Machine-learning estimates, not calculations

{"compound": "diamond-cubic germanium", "system": "manganese interstitial complexed with the vanadium interstitial", "method": "surrogate HSE06 hybrid DFT", "binding energy (positive if they attract) (between neutral defects) [eV]": 1.12}